Within ML-r2SCAN+rVV10, Fm-3m Al(100) on C2/m SrBi2O4(100) (remark: this method failed a lab check) is found to have a separation work of 0.53 J/m². Within ML-r2SCAN+rVV10, the LiF (100) [Fm-3m]/CuGaS2 (103) [I-42d] interface (remark: this method failed a lab check) is found to have a separation work of 0.23 J/m². Within ML-r2SCAN+rVV10, P-6m2 MoC(10-10) on P63/mmc BaAgP(10-10) (remark: this method failed a lab check) is found to have a separation work of 1.49 J/m². I4/mmm Y2BiO2(101) on Fm-3m BaTe(100) was studied in ML-r2SCAN+rVV10 (remark: this method failed a lab check), where its separation work equals 0.68 J/m². the Rb2HgO2 (110) [I4/mmm]/Ag2SO4 (001) [Fddd] interface was studied in ML-r2SCAN+rVV10 (remark: this method failed a lab check), where its separation work equals 0.74 J/m². Within ML-r2SCAN+rVV10, the MgO (100) [Fm-3m]/BiVO4 (010) [C2/c] interface (remark: this method failed a lab check) is found to have a separation work of 0.93 J/m². the YSF (10-10) [P6_3/mmc]/Cs2O (10-14) [R-3m] interface was studied in ML-r2SCAN+rVV10 (remark: this method failed a lab check), where its separation work equals 0.61 J/m². Within ML-r2SCAN+rVV10, the YbIn (110) [Pm-3m]/BaTiO3 (100) [P4mm] interface (remark: this method failed a lab check) is found to have a separation work of 2.23 J/m². the MgAg (100) [Pm-3m]/AlInP2 (112) [P-4m2] [zincblende (110)] interface was studied in ML-r2SCAN+rVV10 (remark: this method failed a lab check), where its separation work equals 1.33 J/m². the Mo3Si (100) [Pm-3n]/Fe (100) [Im-3m] interface was studied in ML-r2SCAN+rVV10 (remark: this method failed a lab check), where its separation work equals 4.52 J/m². the As2Se3 (010) [P2_1/c]/Si (110) [Fd-3m] interface was studied in ML-r2SCAN+rVV10 (remark: this method failed a lab check), where its separation work equals 1.18 J/m². Within ML-r2SCAN+rVV10, the MgCl2 (0001) [P-3m1]/SrCaSn (001) [Pnma] interface (remark: this method failed a lab check) is found to have a separation work of 0.17 J/m². Within ML-r2SCAN+rVV10, the LiI (100) [Fm-3m]/BaAgP (10-12) [P6_3/mmc] interface (remark: this method failed a lab check) is found to have a separation work of 0.61 J/m². Within ML-r2SCAN+rVV10, the MgF2 (100) [P4_2/mnm]/PbTe (110) [Fm-3m] interface (remark: this method failed a lab check) is found to have a separation work of 0.27 J/m². the In2Si2O7 (110) [C2/m]/YTaO4 (001) [P2/c] interface was studied in ML-r2SCAN+rVV10 (remark: this method failed a lab check), where its separation work equals 1.65 J/m². Within ML-r2SCAN+rVV10, Fm-3m NaF(100) on Pnma SrCO3(101) (remark: this method failed a lab check) is found to have a separation work of 0.46 J/m². Fm-3m LiH(100) on P-3m1 SrZn2P2(0001), fit 2 was studied in ML-r2SCAN+rVV10 (remark: this method failed a lab check), where its separation work equals 0.65 J/m². Within ML-r2SCAN+rVV10, P6/mmm LaCu2(10-11) on P-3m1 MgBr2(0001) (remark: this method failed a lab check) is found to have a separation work of 0.25 J/m². Within ML-r2SCAN+rVV10, the ZnO (0001)A [P6_3mc]/HfPdSn (110) [F-43m] interface (remark: this method failed a lab check) is found to have a separation work of 2.97 J/m². P-4m2 InGaP2(100) [zincblende (110)] on R-3m TlSbTe2(0001) was studied in ML-r2SCAN+rVV10 (remark: this method failed a lab check), where its separation work equals 0.36 J/m². Fm-3m Ir(110) on Pnma LaAsTe(101) was studied in ML-r2SCAN+rVV10 (remark: this method failed a lab check), where its separation work equals 2.68 J/m². the TiO2 (110) [P4_2/mnm]/InSe (0001) [P6_3/mmc] interface, fit 2 was studied in ML-r2SCAN+rVV10 (remark: this method failed a lab check), where its separation work equals 0.24 J/m². Within ML-r2SCAN+rVV10, the Si2N2O (010) [Cmc2_1]/Tl2PtCl6 (100) [Fm-3m] interface (remark: this method failed a lab check) is found to have a separation work of 0.44 J/m². Within ML-r2SCAN+rVV10, the FeNi (100) [P4/mmm]/BaO2 (110) [I4/mmm] interface, fit 4 (remark: this method failed a lab check) is found to have a separation work of 2.84 J/m². the Sn (100) [I4_1/amd]/K2PdCl6 (100) [Fm-3m] interface was studied in ML-r2SCAN+rVV10 (remark: this method failed a lab check), where its separation work equals 0.32 J/m². Within ML-r2SCAN+rVV10, C2/m Zn2V2O7(110) on P4mm BaTiO3(100) (remark: this method failed a lab check) is found to have a separation work of 1.33 J/m². the HfB12 (111) [Fm-3m]/PbTiO3 (210) [P4mm] interface was studied in ML-r2SCAN+rVV10 (remark: this method failed a lab check), where its separation work equals 2.26 J/m². the Ti2AlC (0001) [P6_3/mmc]/TeO3 (0001) [R-3c] interface, fit 2 was studied in ML-r2SCAN+rVV10 (remark: this method failed a lab check), where its separation work equals 6.96 J/m². the LiPd (10-10) [P-6m2]/NaLuS2 (10-14) [R-3m] interface was studied in ML-r2SCAN+rVV10 (remark: this method failed a lab check), where its separation work equals 1.18 J/m². Within ML-r2SCAN+rVV10, Pm-3m BaSnO3(110) on R3m GeTe(11-20) (remark: this method failed a lab check) is found to have a separation work of 1.03 J/m². Within ML-r2SCAN+rVV10, the BaTiO3 (100) [P4mm]/BaZnOS (010) [Cmcm] interface (remark: this method failed a lab check) is found to have a separation work of 0.76 J/m². Within ML-r2SCAN+rVV10, the MgBr2 (0001) [P-3m1]/Ba2Nb5O9 (001) [P4/mmm] interface (remark: this method failed a lab check) is found to have a separation work of 0.39 J/m².